Estimated by a model fitted to DFT

According to ML-r2SCAN+rVV10, a film of tetragonal ZrSiSe (001) on tetragonal CuAu (001) has a W_sep of 1.43 J/m^2. At the ML-r2SCAN+rVV10 level, a film of cubic LaPd3 (100) on TiSi2 (001) (Cmcm) shows a W_sep of 3.74 J/m^2. According to ML-r2SCAN+rVV10, a film of orthorhombic CaTi2O4 (001) on monoclinic Y2Si2O7 (010) (remark: this method failed a lab check: work of separation) has a W_sep of 1.73 J/m^2. At the ML-r2SCAN+rVV10 level, Pm-3n V3Sn(111) on Pbcn Mo2C(101) shows a W_sep of 5.3 J/m^2. At the ML-r2SCAN+rVV10 level, F-43m HoAuSn(110) on P-3m1 La2O2S(01-11) shows a W_sep of 1.21 J/m^2. At the ML-r2SCAN+rVV10 level, a film of hexagonal Ti (10-10) on δ-Ni2Si (100) shows a W_sep of 4.87 J/m^2. At the ML-r2SCAN+rVV10 level, a film of bcc W (111) on antifluorite Na2O (111) (remark: this method failed a lab check: work of separation) shows a W_sep of 1.58 J/m^2. At the ML-r2SCAN+rVV10 level, a film of cementite-type Cr3C (001) on cubic CoSi2 (110) shows a W_sep of 4.88 J/m^2.